# A fitted model's guesses for materials that may not exist

We ran ML-r2SCAN on a learned potential's paths on vacancy-mediated Nb self-diffusion in monoclinic zirconium niobium tin carbide Zr₂Nb₄Sn₃C₃ [#15] (path: the easiest) and found that its migration energy ΔEm is 3.61 eV.
We ran ML-r2SCAN on monoclinic barium titanium copper nitride Ba₆TiCu₂N [#4] and found that its E_form is -0.17 eV per atom.
When triclinic zirconium thallium oxide Zr₆TlO [#2] is calculated with ML-r2SCAN, the shear modulus μ is 48.5 GPa.
We ran ML-r2SCAN+rVV10 on SrGa2SeS3 [Fddd] (remark: without LO-TO splitting) and found that its ω_max(Γ) is 392 1/cm.
When the (331) surface of cubic NiCuPd₂ intermetallic [#225] is calculated with ML-RPBE, the Ead of N using RPBE is 0.33 eV.
We ran ML-r2SCAN+rVV10 on tetragonal yttrium aluminum antimonide YAlSb₂ [#122] (remark: without LO-TO splitting) and found that its ω_max(Γ) is 295 1/cm.
When the interchange of one Mn atom and one Ca atom in orthorhombic calcium manganese oxide Ca₃MnO₇ [#42] (charge: 0) is calculated with ML-r2SCAN, the ΔE for site exchange of a nearby atom pair is 2.91 eV.
When the (10-10) surface of Ag2InGaO4 [P-3m1] is calculated with ML-RPBE, the Ead of N using RPBE is 3.18 eV.
We ran ML-r2SCAN+rVV10 on monolayer phosphorene on As(01-12) and found that its rigid work of separation is 0.39 J/m2.
We ran ML-r2SCAN on the (30-31) surface of hexagonal Co₃GaRh₂ intermetallic [#191] and found that its E_vac − EF is 4.66 eV.
We ran ML-r2SCAN with hybrid band edges on the InSb/amorphous P₂O₅ interface (remark: a learned potential made the glass; this method failed a lab check) and found that its conduction band discontinuity ΔEc (positive if higher in the insulator) is 4.82 eV.
We ran ML-r2SCAN on tetragonal Mn₃Si₂Ir₈Pt₃ [#123] and found that its predicted energy gap is 0.00 eV.